* single-layer PbI2/Pd (100) interface: ML-r2SCAN+rVV10 Wad (unrelaxed) 1.6 J/m²
* single-layer MoSe2/Ni (100) interface: ML-r2SCAN+rVV10 Wad (unrelaxed) 1.4 J/m²